* Mg₂Mn₆Nb₄AgPd₁₁ (I4̄m2): ML-r²SCAN bulk modulus B_0 143 GPa
* Ca4Hf4Ge7O24(CO4) (P1): ML-r²SCAN bulk modulus B_0 129 GPa
* Ta3V4As4Ru8 (Pmm2): ML-r²SCAN bulk modulus B_0 244 GPa
* Ac₂PtN (Cmcm): ML-r²SCAN bulk modulus B_0 85 GPa
* Ti₂MoAu (P4/mmm): ML-r²SCAN bulk modulus B_0 169 GPa
* Ca₂CN₂ (P1̄): ML-r²SCAN+rVV10 bulk modulus B_0 72 GPa
* Te₄SeO₁₀ (I4₁md): ML-r²SCAN+rVV10 bulk modulus B_0 45 GPa
* LiNiU₂S₅ (Cmc2₁): ML-r²SCAN bulk modulus B_0 67 GPa
* C₁₂H₁₂CdN₁₀O₂ (P2₁/c): ML-r²SCAN+rVV10 bulk modulus B_0 18 GPa
* Ti₈O₉Cl₇ (Pmm2): ML-r²SCAN bulk modulus B_0 36 GPa
* Ca₃Sc₃Br₁₀F₅ (P1̄): ML-r²SCAN bulk modulus B_0 16 GPa
* Sc₇Pa₃Ga₃Ru (Pm): ML-r²SCAN+rVV10 bulk modulus B_0 84 GPa